Surrogate-model predictions

{"compound": "Pm-3m LuPd (100)/P-6m2 TaN (10-10) interface", "method": "ML-estimated r2SCAN+rVV10", "ideal work of separation [J m-2]": 3.31}
{"compound": "Fm-3m HfO2 (110)/P3_121 Te (10-10) interface", "method": "ML-estimated r2SCAN+rVV10", "ideal work of separation [J m-2]": 0.51}
{"compound": "P6_3/mmc Zr (10-11)/Pm-3m TiTc (111) interface", "method": "ML-estimated r2SCAN+rVV10", "ideal work of separation [J m-2]": 4.56}
{"compound": "Pm-3m Ni3Si (111)/Pm-3m TiIr3 (111) interface", "method": "ML-estimated r2SCAN+rVV10", "ideal work of separation [J m-2]": 4.57}
{"compound": "Fd-3m Mg2GeO4(110) on C2/m MgV2O6(001)", "method": "ML-estimated r2SCAN+rVV10", "ideal work of separation [J m-2]": 1.07}
{"compound": "Pt (001)/K-terminated cubic perovskite-structured KMgF3 (001) interface", "method": "ML-estimated r2SCAN+rVV10", "remark": "this method failed a lab check: a work of adhesion's change between two substrates", "ideal work of separation [J m-2]": 0.43}
{"compound": "Cmcm ZrSi (111)/Pnma IrSi (011) interface", "method": "ML-estimated r2SCAN+rVV10", "ideal work of separation [J m-2]": 2.87}
{"compound": "Pmc2_1 AlInN2 (010) [wurtzite (10-10)]/Fm-3m BaO (100) interface", "method": "ML-estimated r2SCAN+rVV10", "ideal work of separation [J m-2]": 1.11}
{"compound": "P6_3mc MoN (11-20)/Cmc2_1 Si2N2O (100) interface", "method": "ML-estimated r2SCAN+rVV10", "remark": "this method failed a lab check: work of separation", "ideal work of separation [J m-2]": 3.18}
{"compound": "Pm-3m NbRh3(111) on I-42d CuBSe2(103)", "method": "ML-estimated r2SCAN+rVV10", "remark": "this method failed a lab check: work of separation", "ideal work of separation [J m-2]": 1.88}
{"compound": "P6/mmm ThNi2 (10-11)/Pnma LaCrO3 (100) interface", "method": "ML-estimated r2SCAN+rVV10", "remark": "this method failed a lab check: work of separation", "ideal work of separation [J m-2]": 2.11}
{"compound": "P6/mmm YbSi2 (10-11)/I4/m Ti5Se4 (100) interface", "method": "ML-estimated r2SCAN+rVV10", "ideal work of separation [J m-2]": 0.73}
{"compound": "I4/mmm Mn2Au (001)/P-6m2 MoP (10-11) interface", "method": "ML-estimated r2SCAN+rVV10", "ideal work of separation [J m-2]": 3.52}
{"compound": "I-42d MgGeP2(001) on R-3m CuInO2(11-20)", "method": "ML-estimated r2SCAN+rVV10", "ideal work of separation [J m-2]": 1.36}
{"compound": "Hf (0001)/antifluorite-structured Li2O (110) interface", "method": "ML-estimated r2SCAN+rVV10", "remark": "this method failed a lab check: a work of adhesion's change between two substrates", "ideal work of separation [J m-2]": 1.63}
{"compound": "TiAl (101)/FeSi-structured RhSi (001) interface", "method": "ML-estimated r2SCAN+rVV10", "remark": "this method has passed no lab check, and failed one on pairs that react", "ideal work of separation [J m-2]": 3.53}
{"compound": "Fd-3m SrPd2 (111)/P-3m1 Ba5Nb4O15 (0001) interface", "method": "ML-estimated r2SCAN+rVV10", "remark": "this method failed a lab check: work of separation", "ideal work of separation [J m-2]": 1.69}
{"compound": "I4_1/amd Sn (101)/R-3m NiBr2 (0001) interface", "method": "ML-estimated r2SCAN+rVV10", "remark": "this method failed a lab check: work of separation", "ideal work of separation [J m-2]": 0.33}
{"compound": "R3m MoS2(0001) on Fm-3m Li3Sb(111)", "method": "ML-estimated r2SCAN+rVV10", "ideal work of separation [J m-2]": 0.54}
{"compound": "P6_3/mmc Li3P (0001)/F-43m InP (111)B interface", "method": "ML-estimated r2SCAN+rVV10", "ideal work of separation [J m-2]": 1.1}
{"compound": "Pnma CsPbBr3 (010)/Cmc2_1 Zn2PN3 (100) interface", "method": "ML-estimated r2SCAN+rVV10", "ideal work of separation [J m-2]": 0.75}
{"compound": "P-31m Ta2N(0001) on P3121 IrGe4(0001)", "method": "ML-estimated r2SCAN+rVV10", "ideal work of separation [J m-2]": 4.33}
{"compound": "Fm-3m HoAs (100)/R3m MoS2 (0001) interface", "method": "ML-estimated r2SCAN+rVV10", "remark": "this method failed a lab check: work of separation", "ideal work of separation [J m-2]": 0.6}
{"compound": "Pm-3m CoGa (111)/Fd-3m Ge (111) interface", "method": "ML-estimated r2SCAN+rVV10", "remark": "this method failed a lab check: work of separation", "ideal work of separation [J m-2]": 3.46}
{"compound": "Pm-3m FeRh (100)/Im-3 IrP3 (100) interface", "method": "ML-estimated r2SCAN+rVV10", "remark": "this method failed a lab check: work of separation", "ideal work of separation [J m-2]": 4.15}
{"compound": "Pm-3m SrMg(111) on P4/nmm LaOF(100)", "method": "ML-estimated r2SCAN+rVV10", "remark": "this method failed a lab check: work of separation", "ideal work of separation [J m-2]": 0.98}
{"compound": "P6_3/mmc Tc (0001)/Pm-3n Nb3Au (110) interface", "method": "ML-estimated r2SCAN+rVV10", "ideal work of separation [J m-2]": 4.91}
{"compound": "P63/mmc Ti2GaC(0001) on R-3m NaErS2(0001)", "method": "ML-estimated r2SCAN+rVV10", "remark": "this method failed a lab check: work of separation", "ideal work of separation [J m-2]": 1.48}
{"compound": "Ag (001)/rock salt-structured TaC (001) interface", "method": "ML-estimated r2SCAN+rVV10", "remark": "this method has passed no lab check, and failed one on pairs that react", "ideal work of separation [J m-2]": 1.66}
{"compound": "Pm-3m HfIr3 (111)/Pm-3m HoTl (110) interface", "method": "ML-estimated r2SCAN+rVV10", "ideal work of separation [J m-2]": 3.48}
{"compound": "P4/mmm TiAlN2 (001) [rock salt (100)]/R-3m CuAlO2 (01-12) interface", "method": "ML-estimated r2SCAN+rVV10", "remark": "this method failed a lab check: work of separation", "ideal work of separation [J m-2]": 2.45}
{"compound": "Pm-3m Fe4N (100)/I4/m Ti5Te4 (110) interface", "method": "ML-estimated r2SCAN+rVV10", "ideal work of separation [J m-2]": 2.11}